# Neural-network predictions for possibly hypothetical materials (not first-principles results)

Calculations on BaPt2S4 [P21/m] with ML-r2SCAN+rVV10 yield a highest long-wavelength LO phonon frequency ω$_{LO}$ of 441 1/cm.

With ML-r2SCAN+rVV10, we obtain for Y2BeSe4 [P2/c] a highest long-wavelength LO phonon frequency ω$_{LO}$ of 527 1/cm.

With ML-r2SCAN, we obtain for Bi$_{2}$Al$_{2}$YbBrO$_{7}$ [Pmmm] a highest long-wavelength LO phonon frequency ω$_{LO}$ of 788 1/cm.

Calculations on Mg$_{3}$K$_{2}$F$_{8}$ [C2/m] with ML-r2SCAN yield a highest long-wavelength LO phonon frequency ω$_{LO}$ of 571 1/cm.

With ML-r2SCAN, we obtain for Pr2Zr4O11 [C2/c] a highest long-wavelength LO phonon frequency ω$_{LO}$ of 752 1/cm.

With ML-r2SCAN, we obtain for U$_{3}$CuO$_{10}$ [P$\bar{1}$] a highest long-wavelength LO phonon frequency ω$_{LO}$ of 911 1/cm.

Calculations on MnLa$_{4}$OS$_{6}$ [P6$_{3}$mc] with ML-r2SCAN yield a highest long-wavelength LO phonon frequency ω$_{LO}$ of 404 1/cm.

Calculations on Tc$_{2}$P$_{2}$O$_{7}$ [P2$_{1}$/c] with ML-r2SCAN+U yield a highest long-wavelength LO phonon frequency ω$_{LO}$ of 1225 1/cm.